A fitted model's guesses (not calculations).

Calculations on NbPd3 on top of 4H-SiC (000-1) with ML-r2SCAN with HSE06 band edges (remark: this method failed a lab check) yield an electron barrier of 1.18 eV. Calculations on Zr2Pd on top of ZnO (10-10) with ML-r2SCAN with HSE06 band edges (remark: this method failed a lab check) yield an electron barrier of -0.25 eV. With ML-r2SCAN with HSE06 band edges, we obtain for Sc2Pt on top of SiGe (100) (remark: this method failed a lab check) an electron barrier of 0.30 eV. Calculations on V5Si3 on top of β-Ga2O3 (100) with ML-r2SCAN with HSE06 band edges (remark: this method failed a lab check) yield an electron barrier of 0.26 eV. Calculations on Sc5Si3 on top of 4H-SiC (0001) with ML-r2SCAN with HSE06 band edges (remark: this method failed a lab check) yield an electron barrier of 1.10 eV. With ML-r2SCAN with HSE06 band edges, we obtain for Hf2Cu on top of β-Ga2O3 (100) (remark: this method failed a lab check) an electron barrier of 0.05 eV. Calculations on VNi3 on top of ZnO (0001) with ML-r2SCAN with HSE06 band edges (remark: this method failed a lab check) yield an electron barrier of -0.72 eV. Calculations on Hf2Cu on Ge(110) with ML-r2SCAN with HSE06 band edges (remark: this method failed a lab check) yield an electron barrier of 0.49 eV.